Estimates, from a fitted model

For each compound: ML-estimated volume per atom [Å³/atom]; ML-estimated enthalpy of formation [eV/at.]; ML-estimated shear modulus [GPa]; ML-estimated melting point [K]; ML-estimated bulk modulus [gigapascals]
Cs4MnSb2Se8 | 36, -0.86, 7.3, 880, 16
Cs2S7O22 | 15.9, -1.48, 8.2, 440, 14
Sn4N2O5 | 12.2, -1.32, 90, 1700, 170
SrBaSbF (P4/nmm, #129) | 30, -2.33, 19.1, 1500, 36
ReBH5C5BrO4 | 12.8, -0.69, 8.4, 610, 13
C2I0.95Br0.05ClO2 | 21, -0.54, 5.5, 420, 9
SrGaYO4 | 13.8, -3.19, 63, 2000, 130
potassium germanium iodide | 40, -0.85, 6.2, 630, 13
Na3HoGe2O7 | 14.1, -2.43, 33.3, 1500, 70
Br2C10S10SnW2 | 23, 0.06, 6.4, 700, 11
CeS2O8 | 13.6, -2.11, 19.6, 830, 36
MgH4C4S4As6 (P212121, #19) | 19.0, 0.03, 8.2, 590, 14
RbV4Se8ClO24 | 14.8, -1.48, 21.7, 900, 32
Ba2Si3N2O11 | 14.0, -2.39, 24.5, 1100, 53
Ta2FeZn2O8 (C2/c, #15) | 11.4, -2.47, 56, 1600, 160
AgS2C2H6NO4 | 11.2, -0.63, 7.9, 460, 17
Sr6Na2Mn2Ru2O17 | 12.7, -2.32, 55, 1600, 110
MnPtCl6 | 24, -0.97, 12.1, 640, 20
La5Sb4 | 32, -1.26, 30.2, 2100, 66
strontium gallium germanate | 13.1, -2.47, 51, 1700, 110
MnBiTe6Se16O6F30 | 19.2, -1.52, 8.6, 540, 18
RbAlCl4 | 31, -2.09, 5.5, 550, 11
SmFeGe4 | 18.0, -0.40, 54, 1100, 90
Cr2CoSe0.2S3.8 | 16.8, -0.77, 43.5, 1500, 80
Ba3NbAl3Ge2O14 | 14.3, -3.02, 48.6, 1800, 100
IO | 24, -0.22, 9.8, 460, 15
Li3Ag8S6 | 18.7, -0.46, 16.3, 1000, 53
R-3 CdHfCl6 | 27, -1.87, 9.5, 840, 15
KNa2As3H6O12 | 12.1, -1.52, 16.9, 730, 32
MnNa2Se2 | 25, -1.14, 13.8, 1200, 29
BaClBrO3 | 20, -1.38, 11.0, 690, 27
Na3Ga6S10Cl | 23, -1.14, 15.3, 1100, 33